Calculated results with some random noise added

compound	space group	system	functional	remark	result
4H-SiC	#186	complex formed by a C interstitial and interstitial F	approximate HSE06 hybrid DFT	the host may rearrange around C_i–F_i(+1); the host may rearrange around C_i–F_i(0)	transition level above valence band (+1/0) 2.27 eV
sapphire (Al$_{2}$O$_{3}$)	-	complex formed by substitutional Ti on the Al site and interstitial H	approximate HSE06 hybrid DFT	-	transition level above valence band (+2/+1) 3.66 eV
monoclinic HfO2	P21/c	Sc on Hf's site next to W on Hf's site	approximate HSE06 hybrid DFT	-	transition level above valence band (+2/+1) 0.36 eV
diamond cubic Si	-	complex formed by substitutional Al and substitutional Au	approximate HSE06 hybrid DFT	-	transition level above valence band (0/-1) 0.85 eV